Rough figures, taken from calculations and perturbed at random

Compound  Symmetry  System  Functional  Remark  Result
4H-SiC  P63mc  Ge on Si's site next to interstitial C  approximate HSE06 hybrid DFT  -  (2+/1+) double donor level below the conduction band 1.67 eV
h-boron nitride  P6_3/mmc  complex of oxygen incorporated on the nitrogen sublattice and a boron-on-nitrogen antisite defect (O_N–B_N)  approximate HSE06 hybrid DFT  -  (0/1-) acceptor level below the conduction band 2.11 eV
monoclinic hafnium dioxide  P2_1/c  complex of silicon incorporated on the hafnium sublattice and lanthanum incorporated on the hafnium sublattice (Si_Hf–La_Hf)  approximate HSE06 hybrid DFT  some electrons of La_Hf–Si_Hf(-3) may be the host's own  (1-/3-) transition level below the conduction band 0.59 eV
aluminium nitride  -  complex of the nitrogen vacancy and the aluminum vacancy (V_N–V_Al)  approximate HSE06 hybrid DFT  -  (0/1-) acceptor level below the conduction band 2.72 eV
hafnon (hafnium orthosilicate)  -  complex of interstitial hydrogen and the oxygen vacancy (H_i–V_O)  approximate HSE06 hybrid DFT  -  (1-/2-) double acceptor level below the conduction band 1.6 eV